According to ML-DFT (r2SCAN), Ag3Sr on amorphous Al2O3 with 2 O/nm² between them (remark: a learned potential made the glass) has an unrelaxed W_sep of 2.09 J/m2.

At the ML-DFT (r2SCAN) level, crystalline CaSn/ZrO2 (remark: a learned potential made the glass) shows an unrelaxed W_sep of 2.52 J/m2.

According to ML-DFT (r2SCAN), Hf3Sr on amorphous ZrO2 with 2 O/nm² between them (remark: a learned potential made the glass) has an unrelaxed W_sep of 3.74 J/m2.

According to ML-DFT (r2SCAN), crystalline MoPd/SiO2 (remark: a learned potential made the glass) has an unrelaxed W_sep of 1.00 J/m2.

According to ML-DFT (r2SCAN), Ni3Tc/Al2O3 (remark: a learned potential made the glass) has an unrelaxed W_sep of 1.54 J/m2.

According to ML-DFT (r2SCAN), crystalline W3RuC4/HfSiO4, interfacial oxygen 2 nm⁻² (remark: a learned potential made the glass) has an unrelaxed W_sep of 1.46 J/m2.

According to ML-DFT (r2SCAN), Au3Ti/SiO2 (remark: a learned potential made the glass) has an unrelaxed W_sep of 0.58 J/m2.

According to ML-DFT (r2SCAN), crystalline Hf3AlC4/HfO2, interfacial oxygen 2 nm⁻² (remark: a learned potential made the glass) has an unrelaxed W_sep of 3.88 J/m2.

According to ML-DFT (r2SCAN), Ba3Ag/Al2O3 (remark: a learned potential made the glass) has an unrelaxed W_sep of 2.28 J/m2.

According to ML-DFT (r2SCAN), crystalline Sc3Zr/HfO2 (remark: a learned potential made the glass) has an unrelaxed W_sep of 4.42 J/m2.

According to ML-DFT (r2SCAN), Sb3Pd/HfSiO4 (remark: a learned potential made the glass) has an unrelaxed W_sep of 0.14 J/m2.

At the ML-DFT (r2SCAN) level, crystalline Tc3NbN4/ZrO2 (remark: a learned potential made the glass) shows an unrelaxed W_sep of 2.28 J/m2.